{"compound": "CaLa10Zn6FePt2", "space_group": "C2/m", "method": "ML-r2SCAN", "transverse sound speed [km/s]": 1.6}
{"compound": "hexagonal Sc₂Ti", "space_group": "P6/mmm", "method": "ML-r2SCAN", "transverse sound speed [km/s]": 3.4}
{"compound": "cubic CoLaSi", "space_group": "P2₁3", "method": "ML-r2SCAN", "transverse sound speed [km/s]": 2.1}
{"compound": "tetragonal CuGeSiZr", "space_group": "P4/nmm", "method": "ML-r2SCAN", "transverse sound speed [km/s]": 3.6}
{"compound": "orthorhombic CuSi₃TiTl", "space_group": "Fmmm", "method": "ML-r2SCAN", "transverse sound speed [km/s]": 2.6}
{"compound": "monoclinic ordered Sr₀.₇₅Ca₀.₂₅VO₃", "space_group": "P2/m", "method": "ML-r2SCAN+U", "transverse sound speed [km/s]": 4.6}
{"compound": "orthorhombic Ca₂HfSe₄", "space_group": "Pbam", "method": "ML-r2SCAN+rVV10", "transverse sound speed [km/s]": 2.3}
{"compound": "tetragonal AlCGaRu₄", "space_group": "I4₁/amd", "method": "ML-r2SCAN", "transverse sound speed [km/s]": 3.6}
{"compound": "rhombohedral Mn₂PaSi₆YZn₂", "space_group": "R3̄", "method": "ML-r2SCAN", "transverse sound speed [km/s]": 3.4}
{"compound": "rhombohedral ErLiSe₂", "space_group": "R3̄m", "method": "ML-r2SCAN+rVV10", "transverse sound speed [km/s]": 2.2}
{"compound": "orthorhombic Mn₃O₈Se", "space_group": "Cmc2₁", "method": "ML-r2SCAN+U", "transverse sound speed [km/s]": 3.4}
{"compound": "orthorhombic EuFeO₃Pr", "space_group": "Pnma", "method": "ML-r2SCAN", "transverse sound speed [km/s]": 2.7}